# Learned estimates of DFT results for known or invented materials (not calculations)

When Ra4Ta2O9 (radium tantalum oxide) (P-3c1) is calculated with ML-r2SCAN shifted to the HSE06 gap, the birefringence Δn at long wavelengths is 0.044. We ran ML-r2SCAN shifted to the HSE06 gap on KRb2Zn2F7 (P-1) and found that its birefringence Δn at long wavelengths is 0.0026. When Rb2BaUS4 (rubidium barium uranium sulfide) (P2/m) is calculated with ML-r2SCAN+rVV10 shifted to the HSE06 gap, the birefringence Δn at long wavelengths is 0.147. When KMoH2Br8 (P-1) is calculated with ML-r2SCAN+U+rVV10 shifted to the HSE06 gap, the birefringence Δn at long wavelengths is 0.33. When YHo2V10P5O42 (Amm2) is calculated with ML-r2SCAN shifted to the HSE06 gap, the birefringence Δn at long wavelengths is 0.068. When K2NaLuP2 (potassium sodium lutetium phosphide) (Ibam) is calculated with ML-r2SCAN+rVV10 shifted to the HSE06 gap, the birefringence Δn at long wavelengths is 0.138. We ran ML-r2SCAN shifted to the HSE06 gap on CaY2F8 (calcium yttrium fluoride) (Fmm2) and found that its birefringence Δn at long wavelengths is 0.0138. When ordered Mg0.5Cd0.5Se (P-4m2) is calculated with ML-r2SCAN+rVV10 shifted to the HSE06 gap, the birefringence Δn at long wavelengths is 0.0084. We ran ML-r2SCAN shifted to the HSE06 gap on Cs2Sr3PuS6 (C2/m) and found that its birefringence Δn at long wavelengths is 0.073. We ran ML-r2SCAN shifted to the HSE06 gap on ordered Sr0.5Ca0.5SnO3 (P4/mmm) and found that its birefringence Δn at long wavelengths is 0.0047. When ordered YIn0.5Ga1.5AgO6 (R3c) is calculated with ML-r2SCAN shifted to the HSE06 gap, the birefringence Δn at long wavelengths is 0.179. We ran ML-r2SCAN+rVV10 shifted to the HSE06 gap on ordered Cs1.5Li0.5BiBO4 (P-1) and found that its birefringence Δn at long wavelengths is 0.065. We ran ML-r2SCAN+rVV10 shifted to the HSE06 gap on C12H15N3O (P-1) and found that its birefringence Δn at long wavelengths is 0.32. When Al2MnNbO6 (aluminum manganese niobium oxide) (C2/c) is calculated with ML-r2SCAN+U shifted to the HSE06 gap, the birefringence Δn at long wavelengths is 0.177. We ran ML-r2SCAN shifted to the HSE06 gap on AcPaN3 (P21) and found that its birefringence Δn at long wavelengths is 0.119. We ran ML-r2SCAN+rVV10 shifted to the HSE06 gap on C12H11FN4O2 (P-1) and found that its birefringence Δn at long wavelengths is 0.54. When RbSrUBr6 (P-31c) is calculated with ML-r2SCAN+U+rVV10 shifted to the HSE06 gap, the birefringence Δn at long wavelengths is 0.0166. When C4H9PbCl2N3O11 (P-1) is calculated with ML-r2SCAN+rVV10 shifted to the HSE06 gap, the birefringence Δn at long wavelengths is 0.088. When SrSn(BO3)2 (R-3) is calculated with ML-r2SCAN shifted to the HSE06 gap, the birefringence Δn at long wavelengths is 0.066. We ran ML-r2SCAN+rVV10 shifted to the HSE06 gap on KSrAs (potassium strontium arsenide) (Pnma) and found that its birefringence Δn at long wavelengths is 0.042. We ran ML-r2SCAN shifted to the HSE06 gap on ScAlBN3 (Pmn21) and found that its birefringence Δn at long wavelengths is 0.104. We ran ML-r2SCAN shifted to the HSE06 gap on RbMgNpCuH7 (P21/m) and found that its birefringence Δn at long wavelengths is 0.160. We ran ML-r2SCAN+rVV10 shifted to the HSE06 gap on SrTlYBr6 (strontium thallium yttrium bromide) (P-31c) and found that its birefringence Δn at long wavelengths is 0.0170. We ran ML-r2SCAN+rVV10 shifted to the HSE06 gap on C16H16Br2O14Sn2 (C2) and found that its birefringence Δn at long wavelengths is 0.202. We ran ML-r2SCAN+rVV10 shifted to the HSE06 gap on K2AgRhCl6 (potassium silver rhodium chloride) (Pm) and found that its birefringence Δn at long wavelengths is 0.040. We ran ML-r2SCAN shifted to the HSE06 gap+SOC on ZnSbF5 (C2/c) and found that its birefringence Δn at long wavelengths is 0.075. We ran ML-r2SCAN+rVV10 shifted to the HSE06 gap on K2PtBr4F2 (P1) and found that its birefringence Δn at long wavelengths is 0.218. When ordered Hg0.5Cd0.25Zn0.25S (P-42m) is calculated with ML-r2SCAN+rVV10 shifted to the HSE06 gap, the birefringence Δn at long wavelengths is 0.028. When Pm6YNbO13 (P21) is calculated with ML-r2SCAN shifted to the HSE06 gap, the birefringence Δn at long wavelengths is 0.030. We ran ML-r2SCAN shifted to the HSE06 gap on Ba3Sc2O5Cl2 (I4/mmm) and found that its birefringence Δn at long wavelengths is 0.0120. When RbSb (P21/c) is calculated with ML-r2SCAN+rVV10 shifted to the HSE06 gap, the birefringence Δn at long wavelengths is 0.48. When LiIn(SeO4)2 (R-3) is calculated with ML-r2SCAN shifted to the HSE06 gap, the birefringence Δn at long wavelengths is 0.0248.